ML-r²SCAN predicts that amorphous La64Sc19Si11Ti6 oxide (remark: a learned potential made the glass) has an energy of formation of -3.5 eV/atom.